Predictions of a model fitted to DFT for materials that may not exist (not simulated directly)

When Au3 Ba2 Ga1 [Pmm2] is calculated with ML-r2SCAN, the single-crystal elastic constant C66 is 16.3 GPa.
When O10 P2 Sn5 [P$\bar{1}$] is calculated with ML-r2SCAN, the single-crystal elastic constant C66 is 12.3 GPa.
We ran ML-r2SCAN on Al2 Ge8 N15 Ta15 Tm3 [C2/m] and found that its single-crystal elastic constant C66 is 117.0 GPa.
We ran ML-r2SCAN on Au2 Pd2 Si1 Sn1 [P4mm] and found that its single-crystal elastic constant C66 is 42.3 GPa.
When Rh2AuGa [P4/mmm] is calculated with ML-r2SCAN, the single-crystal elastic constant C66 is 60.0 GPa.
When O10 Sr2 U1 V2 [P$\bar{1}$] is calculated with ML-r2SCAN, the single-crystal elastic constant C66 is 26.5 GPa.
When C8H17BrAl2 [P21] is calculated with ML-r²SCAN+rVV10, the single-crystal elastic constant C66 is 3.8 GPa.
We ran ML-r2SCAN on Pd1 Pt5 Rh2 [Pmc2$_{1}$] and found that its single-crystal elastic constant C66 is 82.6 GPa.